Estimated by a model fitted to DFT

## monoclinic titanium monoxide (201̄) covered by cubic sodium (100)
surrogate r2SCAN+rVV10 results
separation work: 0.85 J m⁻²

## Pm-3n V3Sb(100) on R-3c LaCuO3(01-12)
surrogate r2SCAN+rVV10 results
separation work: 6.41 J m⁻²

## tetragonal terbium arsenate (100) covered by tetragonal scandium vanadate (100)
surrogate r2SCAN+rVV10 results
separation work: 1.72 J m⁻²

## orthorhombic silver selenate (011) covered by cubic nickel monoaluminide (110)
surrogate r2SCAN+rVV10 results
remark: this method failed a lab check: work of separation
separation work: 1.91 J m⁻²

## cubic niobium (100) covered by cubic Co₂FeAl (100)
surrogate r2SCAN+rVV10 results
separation work: 4.55 J m⁻²

## Fm-3m LiBr(110) on Fm-3m K2Se(111)
surrogate r2SCAN+rVV10 results
separation work: 0.19 J m⁻²

## orthorhombic SrCaSi (100) covered by cubic cobalt monosilicide (110)
surrogate r2SCAN+rVV10 results
remark: this method failed a lab check: work of separation
separation work: 1.65 J m⁻²

## tetragonal zirconia (101) covered by tetragonal Sr₄As₂O (101)
surrogate r2SCAN+rVV10 results
separation work: 0.89 J m⁻²

## cubic Ba₃SnO (110) covered by hexagonal niobium diboride (101̄1)
surrogate r2SCAN+rVV10 results
separation work: 1.12 J m⁻²

## cubic yttrium nitride (100) covered by rhombohedral Sb₂TeSe₂ (0001)
surrogate r2SCAN+rVV10 results
separation work: 0.55 J m⁻²

## orthorhombic Cs₂Se₃ (010) covered by cubic scandium monoselenide (100)
surrogate r2SCAN+rVV10 results
remark: this method failed a lab check: work of separation
separation work: 0.57 J m⁻²

## tetragonal calcium chromate (101) covered by orthorhombic hafnium digermanide (010)
surrogate r2SCAN+rVV10 results
remark: this method failed a lab check: work of separation
separation work: 2.05 J m⁻²

## rhombohedral copper aluminum oxide (112̄0) covered by orthorhombic ScAlN₂ (010) [wurtzite (10-10)]
surrogate r2SCAN+rVV10 results
separation work: 1.81 J m⁻²

## orthorhombic platinum silicide (100) covered by cubic aluminum (111)
surrogate r2SCAN+rVV10 results
separation work: 2.4 J m⁻²

## hexagonal lanthanum (0001) covered by cubic PtIn₂ (111)
surrogate r2SCAN+rVV10 results
separation work: 2.15 J m⁻²

## cubic sodium (111) covered by tetragonal Ba₂Nb₅O₉ (001)
surrogate r2SCAN+rVV10 results
separation work: 1.33 J m⁻²